Output of a DFT surrogate for real and hypothetical materials (not first-principles results).

## BrGeN in R3m, #160, (11$\bar{2}$0) slab
ML-r2SCAN+rVV10 results
surface energy per unit area: 0.5 J/m²

## BiPdSr in F$\bar{4}$3m, #216, (3 1 0) slab
ML-r2SCAN+rVV10 results
surface energy per unit area: 0.8 J/m²